Machine-learning estimates, not calculations

- monoclinic HfO2 (P21/c), Na on the Hf sublattice paired with a single W atom replacing Hf at nearest-neighbour distance: ML-HSE06 (remark: shallow levels aren't counted) ε(+2/+1) − E_V 0.44 eV
- 3C-SiC (F-43m), one B atom in place of a host Si atom as a nearest neighbour of interstitial N: surrogate HSE06 binding energy evaluated at the valence band's top 2.97 eV